Learned estimates of DFT results for real and hypothetical materials (not simulated directly)

* Ni58Cu23Hf19 glass (at.%): ML-r²SCAN (remark: a learned potential made the glass) ΔE_form -0.2 eV atom⁻¹